Surrogate-model predictions

Calculations on diffusion of interstitial Mo in orthorhombic disilicon dinitride oxide (space group Cmc2_1) (charge state 0) with ML-estimated HSE06 hybrid DFT yield a migration barrier of 0.55 eV.